Machine-learning estimates, not calculations

Calculations on the H_Si-H_i complex in silicon with surrogate HSE06 yield a binding energy with the Fermi level at the conduction band's bottom of 1.21 eV. Calculations on the N_O substitutional defect with F substituting for O as its nearest neighbour in wurtzite ZnO (space group P63mc) with ML-estimated HSE06 yield a complex binding energy for total charge 0 of 0.58 eV. With estimated HSE06, we obtain for a complex of a single Br atom replacing Si and O at a site normally held by Si at nearest-neighbour separation in 3C-SiC (remark: shallow levels aren't counted) a thermodynamic charge transition level (+2/+1) from the valence band of 1.06 eV. Calculations on fluorine in place of one oxygen atom paired with a lutetium atom occupying a gallium site in β-Ga2O3 with ML-predicted HSE06 yield a defect-pair binding energy for F_O(+1) + Lu_Ga(0) → F_O–Lu_Ga(+1) of 0.11 eV. Calculations on La replacing an In atom paired with a F_i interstitial in ZB InP with ML-estimated HSE06 (remark: shallow levels aren't counted) yield a transition level above valence band (+1/-1) of 0.3 eV. Calculations on N on the Te sublattice and the Ti-on-Zn substitution on neighbouring sites in zinc-blende ZnTe with ML-HSE06 (remark: shallow levels aren't counted) yield a 0/-1 level, VBM-referenced of 1.11 eV. Calculations on C substituting for Ga next to a Cr interstitial in α-GaN with surrogate HSE06 yield a binding energy (positive if they attract) (C_Ga(+1) + Cr_i(+3) → C_Ga–Cr_i(+4)) of 0.35 eV. With surrogate HSE06, we obtain for the Mo_In-Mo_In pair in bixbyite In2O3 (space group Ia-3) (remark: shallow levels aren't counted) a transition level above valence band (+4/+3) of 1.59 eV. With ML-HSE06, we obtain for the C_O-Ti_Ge complex in alpha-quartz GeO2 (space group P3121) (remark: shallow levels aren't counted) a thermodynamic 0/-1 level above the valence band of 3.97 eV. With estimated r2SCAN, we obtain for migration of interstitial nitrogen in Al2O3 (space group R-3c) (corundum, charge -1) a long-range migration barrier of 1.75 eV. Calculations on a complex of substitutional Ge on the Sn sublattice and a Ta atom occupying a Sn site in rutile SnO2 with ML-predicted HSE06 yield a binding energy (positive if they attract) (between neutral defects) of 0.07 eV. Calculations on vacancy-mediated Te_O (V_O partner) [-2] in Y2O3 (bixbyite) with estimated r2SCAN yield an energy barrier for diffusion (excluding formation) of 3.25 eV. Calculations on Al on the Ti sublattice paired with a single P atom replacing Ti at nearest-neighbour distance in rutile TiO2 with estimated HSE06 yield a charge-conserving binding energy for Al_Ti(-1) + P_Ti(+1) → Al_Ti–P_Ti(0) of 0.18 eV. Calculations on the +1 state of Mn interstitial in HfO2 (polar orthorhombic) with ML-r2SCAN yield a migration energy of 2.34 eV. Calculations on N on C's site next to Si on C's site in diamond with ML-predicted HSE06 (remark: shallow levels aren't counted) yield a 0/-1 level relative to the VBM of 4.3 eV. Calculations on a vacancy left by a missing O atom next to a vacancy on the O sublattice in monoclinic ZrO2 with estimated HSE06 yield a binding energy for v_O(0) + v_O(+1) → v_O–v_O(+1) of 0.2 eV. With ML-predicted HSE06, we obtain for a single O interstitial and the Hf-on-Al substitution on neighbouring sites in 2H-AlN a binding energy for all-neutral constituents of 2.68 eV. With ML-HSE06, we obtain for the Si_Hf-Co_i pair in HfZrO4 (space group Pc) (an ordered alloy) a binding energy with the Fermi level at the conduction band's bottom of 0 eV. Calculations on a single C interstitial next to one Li atom in place of a host Zn atom in cubic ZnSe with ML-predicted HSE06 yield a binding energy evaluated at the conduction band's bottom of -0.18 eV. Calculations on Se at a site normally held by O and the Ce vacancy on neighbouring sites in fluorite CeO2 with ML-estimated HSE06 (remark: shallow levels aren't counted) yield a depth of the -2/-4 level below the CBM of 1.09 eV. With ML-predicted r2SCAN, we obtain for the F interstitial in the +1 charge state in MoS2 (space group P63/mmc) (bulk 2H) a migration energy of 1.27 eV. Calculations on a complex of Ga on the Zn site and a P_In substitution in crystalline InGaZnO4, with Ga and Zn ordered in rows with ML-estimated HSE06 yield an association energy for Ga_Zn(+1) + P_In(0) → Ga_Zn–P_In(+1) of 0.19 eV. Calculations on the Li-on-B substitution immediately neighbouring the Be-on-B substitution in BN (space group F-43m) with surrogate HSE06 yield a fixed-charge binding energy for Be_B(-1) + Li_B(+1) + h⁺ → Be_B–Li_B(+1) of 1.07 eV. With surrogate r2SCAN, we obtain for the +2 state of the interstitial Pt atom in LiTaO3 (space group R3c) (rhombohedral) an activation energy for migration of 1.95 eV.